Values estimated by a neural network for materials that may not exist (not calculations):

- CoSn2 on Si(111): ML-r²SCAN interfacial energy γ 0.54 J m-2
- Ni2In3 on BeTe(001): ML-r²SCAN interfacial energy γ 0.78 J m-2
- Ti2Ga/6H-SiC (0001) contact: ML-r²SCAN interfacial energy γ 1.18 J m-2
- MoB/SiGe (001) contact: ML-r²SCAN interfacial energy γ 1.73 J m-2
- NiAl on CdS(000-1): ML-r²SCAN interfacial energy γ 0.87 J m-2
- RhGa/SiGe (001) contact: ML-r²SCAN interfacial energy γ 0.58 J m-2
- RhIn on Cd2SeTe(001): ML-r²SCAN interfacial energy γ 0.71 J m-2
- Sc/AlGaSb2 (110) contact: ML-r²SCAN interfacial energy γ -1.59 J m-2